Q: What does ML-r2SCAN give for Y4Rh2Pd [R-3m]?
A: The compression modulus is 88 GPa.

Q: What does ML-PBEsol give for Y6Al2In6Ag5 [I-4]?
A: The compression modulus is 74 GPa.

Q: What does ML-r2SCAN give for Mn8Al2Cd3O19 [P3m1]?
A: The compression modulus is 160 GPa.

Q: What does ML-r2SCAN+rVV10 give for orthorhombic BiAcO2Te [No. 63]?
A: The compression modulus is 74 GPa.

Q: What does ML-r2SCAN give for trigonal TmAl2C2 [No. 164]?
A: The compression modulus is 162 GPa.

Task: estimate the ML-r2SCAN+U result for orthorhombic Mg9MnO10 [No. 65].
Answer: compression modulus 165 GPa

Q: What does ML-r2SCAN give for hexagonal Sc2Ir12P7 [No. 174]?
A: The compression modulus is 252 GPa.

Task: estimate the ML-PBEsol result for monoclinic Mg2HfTi3Co6 [No. 12].
Answer: compression modulus 154 GPa